# Values estimated by a neural network for materials that may not exist (not simulated directly)

CNa2S3 (C2/c), (001)-oriented surface, from the bulk band edges
functional: ML-r2SCAN+rVV10
VBM depth below vacuum: 4.91 eV

sodium lithium gadolinium chloride (NaLiGdCl5) (I41/a), (112)-oriented surface, from the bulk band edges
functional: ML-HSE06
VBM depth below vacuum: 8.73 eV

tungsten bismuth fluoride (WBi2F12) (P-1), (011)-oriented surface, from the bulk band edges
functional: ML-r2SCAN+rVV10
VBM depth below vacuum: 9.34 eV

CaO4SiZn (Cmcm), (010)-oriented surface, from the bulk band edges
functional: ML-HSE06
VBM depth below vacuum: 8.37 eV

scandium tungsten oxide (ScWO4) (P-1), (102)-oriented surface, from the bulk band edges
functional: ML-HSE06
VBM depth below vacuum: 5.60 eV

cadmium phosphide (Cd2P5) (P-43m), (100)-oriented surface, from the bulk band edges
functional: ML-r2SCAN
VBM depth below vacuum: 4.95 eV

C2FNaO4Sn (P21/c), (100)-oriented surface, from the bulk band edges
functional: ML-r2SCAN+rVV10
VBM depth below vacuum: 6.06 eV

MnO4SiZn (R-3), (01-12)-oriented surface, from the bulk band edges
functional: ML-HSE06
VBM depth below vacuum: 6.68 eV

gadolinium vanadium oxide (Gd2VO5) (C2/c), (001)-oriented surface, from the bulk band edges
functional: ML-r2SCAN+U
VBM depth below vacuum: 3.65 eV

LaAlO4 (C2/c), (001) surface, from the bulk band edges
functional: ML-HSE06
VBM depth below vacuum: 6.85 eV

Bi2EuIO4 (P4/mmm), (102)-oriented surface, from the bulk band edges
functional: ML-HSE06
VBM depth below vacuum: 6.21 eV

Ag2MgSe2SiTe2 (C2), (100)-oriented surface, from the bulk band edges
functional: ML-r2SCAN+rVV10
VBM depth below vacuum: 5.09 eV

Ac2O4SiTe (Pbcm), (100)-oriented surface, from the bulk band edges
functional: ML-HSE06
VBM depth below vacuum: 5.40 eV

PRhS4 (P-1), (101)-oriented surface, from the bulk band edges
functional: ML-r2SCAN+rVV10
VBM depth below vacuum: 6.04 eV

lithium nickel vanadium oxide (LiNiVO4) (P2/c), (011)-oriented surface, from the bulk band edges
functional: ML-r2SCAN+U
VBM depth below vacuum: 6.53 eV

Al7F17O2 (Cc), (010)-oriented surface, from the bulk band edges
functional: ML-r2SCAN
VBM depth below vacuum: 9.94 eV

barium potassium arsenide (BaK2As2) (P2/m), (210)-oriented surface, from the bulk band edges
functional: ML-HSE06
VBM depth below vacuum: 2.80 eV

Ag3PS3 (C2/c), (110) surface, from the bulk band edges
functional: ML-HSE06
VBM depth below vacuum: 5.95 eV

barium zirconium oxide (Ba4ZrO6) (R-3c), (11-20)-oriented surface, from the bulk band edges
functional: ML-r2SCAN
VBM depth below vacuum: 3.63 eV

AsBaCaMgP (Cmc21), (100)-oriented surface, from the bulk band edges
functional: ML-HSE06
VBM depth below vacuum: 4.00 eV

K4P2S6·4H2O (P21/c), (011)-oriented surface, from the bulk band edges
functional: ML-r2SCAN
VBM depth below vacuum: 4.64 eV

bismuth scandium oxide (BiSc3O6) (P21/m), (20-1)-oriented surface, from the bulk band edges
functional: ML-r2SCAN
VBM depth below vacuum: 5.70 eV

Ge4S3Se (Pm), (10-1)-oriented surface, from the bulk band edges
functional: ML-r2SCAN+rVV10
VBM depth below vacuum: 5.05 eV

LiLuO12P4 (C2/c), (001)-oriented surface, from the bulk band edges
functional: ML-HSE06
VBM depth below vacuum: 9.25 eV